Learned estimates of DFT results for materials that may not exist (not first-principles results)

compound  symmetry  theory  reflectivity at 450 nm [%]
Sc6RhPt  I4/mmm  ML-r2SCAN  37.4
Cr4CoMn3O12  Im-3m  ML-r2SCAN  20.5
Ca4Al2Ge5  P2/m  ML-r2SCAN  49.3
ZrIrAs  Pnma  ML-r2SCAN  50.0
Mg3Pt3CuLa2  P-62m  ML-r2SCAN  46.2
MgNiCu  I4mm  ML-r2SCAN  52.0
WIrPdZn  I-4m2  ML-r2SCAN  56.2
Pt12ZnAl3  P4/mmm  ML-r2SCAN  64.1
HfTiAu  P4/mmm  ML-r2SCAN  55.4
RhCuY2  Cmme  ML-r2SCAN  47.6
Sc3Rh4Sn4  Immm  ML-r2SCAN  48.4
STaPdHf  P4mm  ML-r2SCAN  44.4
Zr5Se2  I4/mmm  ML-r2SCAN+rVV10  45.8
Mo23Rh4Al3  P4/nmm  ML-r2SCAN  61.2
Mg2Ga2O3  P63/mmc  ML-r2SCAN  46.6
TiPtAuAl  F-43m  ML-r2SCAN  43.1
HfAlB2Ru4Rh2  P4/mmm  ML-r2SCAN  50.9
YCa2Bi2  Cmcm  ML-r2SCAN+rVV10  42.6
YPt2Ga2  P21/m  ML-r2SCAN  45.3
Sr2Ga3Sn4Ge  I4/mmm  ML-r2SCAN  63.9
GdAl3Cr  Cccm  ML-r2SCAN  53.6
Zr2NbSbS2  P63/mmc  ML-r2SCAN  48.4
AcNi2As2  P4/nmm  ML-r2SCAN  40.9
CaPd2Pt3  P6/mmm  ML-r2SCAN  61.2